{"compound": "Bi6BaO7(PO4)2", "space_group": "C2, #5", "system": "N substitutional on O", "method": "ML-HSE", "remark": "further charges may be stable", "trap level Et − Ev (1-/0) [eV]": 1.35}
{"compound": "Ti3Ag6P5", "space_group": "Immm, #71", "system": "(012) surface", "method": "ML-r²SCAN", "electron work function [eV]": 4.55}
{"compound": "amorphous 66.7In2O3-19.8ZnO-8.1Al2O3-5.4Ga2O3 (mol%)", "method": "ML-r²SCAN+rVV10", "remark": "a learned potential made the glass", "E_form [eV per atom]": -1.90}
{"compound": "HfZrGe", "space_group": "I4/mcm, #140", "method": "ML-r²SCAN", "electrical resistivity at 300 K [μΩ·cm]": 22.1}
{"compound": "YRh deposited on AlGaN2(0001)", "method": "ML-r²SCAN with HSE06 band edges", "remark": "this method failed a lab check", "electron injection barrier [eV]": 1.29}
{"compound": "Ra2SiGeF12", "space_group": "C2/c", "method": "ML-HSE", "predicted electronic band gap [eV]": 8.40}
{"compound": "Sc4Ge3", "space_group": "I-43d, #220", "method": "ML-GW (G0W0 from r²SCAN)", "predicted electronic band gap [eV]": 0.33}
{"compound": "amorphous 65HfO2-20ZrO2-15SiO2 (mol%)", "method": "ML-r²SCAN with HSE06's shift", "remark": "a learned potential made the glass; this method failed a lab check", "predicted Tauc-plot optical bandgap [eV]": 5.43}
{"compound": "SrSi(PO4)2", "space_group": "C2/m, #12", "system": "neutral missing Sr atom, Sr-rich conditions", "method": "ML-r²SCAN", "defect formation enthalpy ΔHf [eV]": 12.14}
{"compound": "C22H40N2O4", "space_group": "P-1, #2", "method": "ML-r²SCAN+rVV10", "electron effective mass m* [m₀]": 7.9}
{"compound": "Cs2BeF4", "space_group": "Pnma, #62", "system": "(100) surface, from the bulk band edges", "method": "ML-HSE", "VBM depth below vacuum [eV]": 8.22}
{"compound": "InTePt2Au2", "space_group": "P-4m2, #115", "method": "ML-r²SCAN", "r2SCAN plasma frequency [eV]": 4.96}
{"compound": "LaSc0.25Al0.75O3–YScO3 heterointerface, coherently strained to (001)-oriented K0.5Ag0.5NbO3", "method": "an ML model of a dielectric-dependent hybrid+SOC", "remark": "this method failed a lab check", "conduction band discontinuity ΔEc (positive if higher in YScO3) [eV]": 0.66}
{"compound": "Zr2GeH24C36F6", "space_group": "P-1, #2", "method": "ML-r²SCAN+rVV10", "predicted electronic band gap [eV]": 0.70}
{"compound": "4H-SiC with an amorphous P0.9Sc0.1O1.75N0.44 overlayer", "method": "ML-r²SCAN with hybrid band edges", "remark": "a learned potential made the glass; this method failed a lab check", "electron injection barrier [eV]": 3.89}
{"compound": "amorphous Fe53Co20B21In6", "method": "ML-r²SCAN", "remark": "a learned potential made the glass", "density ρ [g/cc]": 7.65}
{"compound": "SiGe3 with an amorphous Si0.3Hf0.7O2 overlayer", "method": "ML-r²SCAN with hybrid band edges", "remark": "a learned potential made the glass; this method failed a lab check", "electron injection barrier [eV]": 2.70}
{"compound": "AlP0.8125Sb0.1875/Al0.25Ga0.75P0.1875Sb0.8125 on InP(001)", "method": "ML-HSE06+SOC", "remark": "this method failed a lab check", "valence band discontinuity ΔEv (positive if higher in AlP0.8125Sb0.1875) [eV]": -0.80}
{"compound": "LiRhGeO4", "space_group": "Imma, #74", "system": "(101) surface", "method": "ML-r²SCAN", "γ_surf [J m⁻²]": 1.45}
{"compound": "Th8GeSi7", "space_group": "P-1, #2", "system": "neutral missing Si atom, Si-rich conditions", "method": "ML-r²SCAN", "defect formation enthalpy ΔHf [eV]": 2.08}
{"compound": "BaCaZnTe3", "space_group": "Cmcm, #63", "system": "(010) surface", "method": "ML-r²SCAN", "Ead of S using r²SCAN [eV]": 0.06}
{"compound": "Ga dissolved in Cu at 800 K", "method": "ML-r²SCAN", "grain-boundary segregation free energy ΔG_seg [eV]": -0.22}
{"compound": "BaPbOTe", "space_group": "Pnma, #62", "system": "(111) surface", "method": "ML-r²SCAN+rVV10", "VBM depth below vacuum [eV]": 4.19}
{"compound": "In2AsP", "space_group": "P-4m2", "system": "Mn on In's site, in the growth that favours it most", "method": "ML-r²SCAN+rVV10 with HSE06 band edges", "remark": "further charges may be stable", "defect formation energy with EF halfway between the VBM and CBM [eV]": 0.86}